These calculated values have been blurred a little, so none is exact

compound & symmetry & case & functional & remark & result \\
\hline
monoclinic HfO2 & - & Sr on the Hf sublattice and the Nb-on-Hf substitution on neighbouring sites & approximate HSE06 & the host may rearrange around Nb_Hf–Sr_Hf(+2); a lower state of Nb_Hf–Sr_Hf(+2) may be missing; the host may rearrange around Nb_Hf–Sr_Hf(+1) & ε(+2/+1) above the valence band maximum 0.78 eV \\
monoclinic ZrO2 & P21/c & Cl on O's site & approximate HSE06 & - & location of ε(+1/0) above the valence band edge 4.52 eV \\